A fitted model's guesses for possibly hypothetical materials (not first-principles results).

NdAc7O8Te4 in P21/m by ML-r2SCAN meta-GGA => electron effective mass mn* (density of states) 1.05 m₀